Estimated by a model fitted to DFT

Interstitial carbon beside a calcium atom occupying an aluminum site in wurtzite AlN was studied in ML-HSE06 (remark: shallow levels aren't counted), where its ε(-2/-3) − E_V equals 4.47 eV.

The first-neighbour pair formed by an extra C atom between lattice sites and La on the Al sublattice in corundum (Al2O3) was studied in surrogate HSE06 (remark: shallow levels aren't counted), where its thermodynamic charge transition level (+1/0) from the valence band equals 3.94 eV.

Within ML-estimated r2SCAN, the Mo_C–V_C complex carrying total charge +1 in 3C-SiC is found to have a migration barrier of 5.9 eV.

Fe on Zn's site next to Ga on Zn's site in wurtzite ZnO was studied in estimated HSE06, where its complex binding energy, Fe_Zn(+1) + Ga_Zn(+1) → Fe_Zn–Ga_Zn(+2) equals -0.45 eV.

Within ML-HSE06, Zr on Hf's site next to interstitial Cr in monoclinic HfO2 (remark: shallow levels aren't counted) is found to have a position of the +3/+2 level above the VBM of 2.16 eV.

Interstitial C next to interstitial Ni in Si-I was studied in ML-estimated HSE06, where its fixed-charge binding energy for C_i(+1) + Ni_i(0) → C_i–Ni_i(+1) equals 0.73 eV.

Within surrogate r2SCAN, vacancy-assisted Hf on B sites (with V_B) carrying total charge -2 in BAs in F-43m (zinc-blende) is found to have a migration barrier of 3.57 eV.

C occupying one P site immediately neighbouring Sr at a site normally held by In in zinc-blende InP was studied in ML-HSE06, where its binding energy of the pair in charge state -2 equals -0.21 eV.

P on C's site next to interstitial Co in diamond was studied in ML-estimated HSE06, where its binding energy of the pair in charge state +2 equals -1.5 eV.

Within ML-estimated HSE06, Ag on Si's site next to Hf on Si's site in low quartz (SiO2) is found to have a neutral binding energy of 0.78 eV.

Within estimated HSE06, Li on Ca's site next to O on F's site in α-CaF2 is found to have a neutral complex dissociation energy of 2.06 eV.

Within estimated HSE06, one Si atom in place of a host Ga atom with a vacancy left by a missing N atom as its nearest neighbour in wurtzite GaN is found to have an energy gain upon Si_Ga(+1) + v_N(+3) → Si_Ga–v_N(+4) of -1.58 eV.

Within ML-HSE06, F at a site normally held by As next to a single Li interstitial in zinc-blende GaAs in F-43m (remark: shallow levels aren't counted) is found to have a ε(+3/+1) referenced to the valence band edge of 0.29 eV.

Within ML-estimated HSE06, C interstitial [0] in YOF (rhombohedral) is found to have a migration barrier of 1.64 eV.

Pd in interstitial configuration carrying total charge +2 in BN in P63/mmc (hexagonal) was studied in surrogate r2SCAN, where its rate-limiting migration barrier equals 0.4 eV.

Within ML-estimated HSE06, Hf interstitial carrying total charge +2 in wurtzite BeO is found to have a diffusion barrier of 1.61 eV.

A complex of Mo occupying one Ge site and P on the O sublattice at nearest-neighbour separation in quartz-type GeO2 was studied in ML-predicted HSE06 (remark: shallow levels aren't counted), where its transition level below conduction band (+4/+3) equals 4.98 eV.

The Ga_N-Mg_Si pair in beta-Si3N4 in P63/m was studied in estimated HSE06, where its complex binding energy for total charge +2 equals 5.12 eV.

Within estimated HSE06, a nearest-neighbor pair of a vacancy on the O site and Cd substituting for Zn in InGaZnO4 in P2/m (an ordered alloy) is found to have a binding energy for all-neutral constituents of 0.51 eV.

Silver replacing a scandium atom next to fluorine substituting for oxygen in bixbyite Sc2O3 was studied in ML-HSE06, where its charge-conserving binding energy for Ag_Sc(0) + F_O(+1) → Ag_Sc–F_O(+1) equals 0.49 eV.

Within surrogate HSE06, a H atom at an interstitial site beside As in place of one O atom in β-Ga2O3 is found to have a binding energy (positive if they attract) (Fermi level at the host's own trapped hole's level) of -1.33 eV.

Ca substituting for La and substitutional Ti on the Al site on neighbouring sites in rhombohedral LaAlO3 was studied in estimated HSE06 (remark: shallow levels aren't counted), where its thermodynamic +1/0 level above the valence band equals 0.12 eV.

In substituting for Zr next to a Cr interstitial in monoclinic ZrO2 was studied in ML-predicted HSE06, where its defect-pair binding energy for In_Zr(-1) + Cr_i(-1) → In_Zr–Cr_i(-2) equals 0.16 eV.

A complex of vanadium in an interstitial position and substitutional Sb on the Sn site in rutile SnO2 was studied in ML-HSE06, where its binding energy (positive if they attract) (between neutral defects) equals 0.17 eV.